Output of a DFT surrogate for real and hypothetical materials (not calculations):

ML-r2SCAN run on Ba2Zr7O16 (barium zirconium oxide) [R-3], for T = 300 K finished: median speed of heat-carrying phonons = 3.52 km s⁻¹
ML-r²SCAN+rVV10 run on CH4TeN2O4 [P2/c] finished: estimated minimum direct band gap = 3.47 eV
ML-r²SCAN+rVV10 run on I41/amd LuVO4(110) on R-3m RbSmSe2(0001) finished: shortest interatomic distance across the interface = 2.86 Å
ML-r²SCAN+rVV10 run on CdO4N2H4Cl2 [P21] finished: magnetization M = 0.000 μB per atom